Values estimated by a neural network for materials that may not exist (not first-principles results)

1. a-HfSiO4 covered by Sb: ML-r²SCAN (remark: a learned potential made the glass; this method failed a lab check) effective work function 4.55 eV
2. a-SiO2 covered by AuNi: ML-r²SCAN (remark: a learned potential made the glass; this method failed a lab check) effective work function 4.67 eV